# Learned estimates of DFT results for real and hypothetical materials (not first-principles results)

Q: What does ML-r2SCAN+rVV10 give for the (0001) surface of Fe7Co2 (space group P-3m1)?
A: The work function is 4.02 eV.

Task: estimate the ML-r2SCAN+rVV10 result for a neutral Sr vacancy (V_Sr) in Sr5MoO5 (space group No. 12) (at the Sr-rich extreme).
Answer: defect formation enthalpy ΔHf 1.76 eV

Q: What does ML-HSE06 give for a-(Al2O3)0.603(SiO2)0.276(Y2O3)0.121 (remark: a learned potential made the glass)?
A: The estimated bandgap with tail states is 5.42 eV.

Task: estimate the ML-r2SCAN+U result for Cu4Si3TePbSe3O24 (space group P-1).
Answer: estimated energy band gap 2.16 eV

Task: estimate the ML-PBE0 result for CsZnLaF6 (space group No. 143) (remark: without LO-TO splitting).
Answer: highest Γ-point phonon frequency 454 cm-1

Q: What does ML-r2SCAN+rVV10 give for Cs2RbAg3P2 (space group No. 2)?
A: The effective mass of holes is 1.71 mₑ.

Q: What does ML-r2SCAN+rVV10 give for Cd4TeSeS2 (space group No. 82)?
A: The compression modulus is 54 GPa.

Task: estimate the ML-r2SCAN result for the (001) surface of HoAlO3 (space group Pnma).
Answer: γ_surf 1.88 J/m²

Q: What does ML-r2SCAN+rVV10 give for selenium monoxide(133) surface (space group No. 70) (from the bulk band edges)?
A: The E_vac − E_VBM is 5.73 eV.

Q: What does ML-DD-RSH-CAM give for an As vacancy (V_As) in zinc silicon diarsenide (space group No. 122) (remark: further charges may be stable)?
A: The (1+/0) CTL above the VBM is 0.50 eV.

Q: What does ML-HSE06 on a learned potential's paths give for V_Cd migration in Ba3Cd9Bi2Te12Se3 (space group No. 63) (ion charge: 2, path: the easiest)?
A: The E_mig is 0.93 eV.

Q: What does ML-HSE06 give for Mg2ZnI6O18 (space group No. 174)?
A: The ε∞ is 3.60.